Estimated by a model fitted to DFT

crystal & theory & remark & interfacial work of separation [J/m²] \\
\hline
trigonal GeO$_2$(10$\bar{1}$1) covered by WC(10$\bar{1}$0) & ML-r2SCAN+rVV10 & this method failed a lab check: work of separation & 1.78 \\
RbHoSe$_2$(0001) covered by InP(111)B & ML-r2SCAN+rVV10 & - & 0.5 \\